Properties predicted by machine learning for materials that may not exist (not first-principles results)

[ML-r²SCAN with HSE06 band edges] Na₆As₄S₉ (P1, No. 1), S_{As} (remark: further charges may be stable): transition level above valence band (0/-1) = 1.1 eV
[ML-hybrid DFT (HSE06)] GaInSb₂ (P4̄m2, No. 115), V_{Sb} (remark: further charges may be stable): transition level above valence band (0/-1) = 0.3 eV
[ML-r²SCAN with HSE06 band edges] BaY₄Si₅O₁₇ (P2₁/m, No. 11), Cs_{Ba} (remark: further charges may be stable): transition level above valence band (0/-1) = 1.6 eV
[ML-hybrid DFT (HSE06)] Na₂GdYO₄ (I4̄m2, No. 119), V_{Na} (remark: further charges may be stable): transition level above valence band (0/-1) = 0.5 eV
[ML-r²SCAN with HSE06 band edges] P₄ON₆ (Pnnm, No. 58), Cl_{O} (remark: further charges may be stable): transition level above valence band (0/-1) = 2.9 eV
[ML-r²SCAN+rVV10 with HSE06 band edges] Ca₅SnS₆ (C2/m, No. 12), S_{Ca} (remark: further charges may be stable): transition level above valence band (0/-1) = 1.1 eV
[ML-r²SCAN with HSE06 band edges] Cs₃PtO₄ (I4/mmm, No. 139), Sr_{Cs} (remark: further charges may be stable): transition level above valence band (0/-1) = 2.1 eV
[ML-r²SCAN+rVV10 with HSE06 band edges] K3P (Fm-3m), K vacancy (remark: further charges may be stable): transition level above valence band (0/-1) = 0.3 eV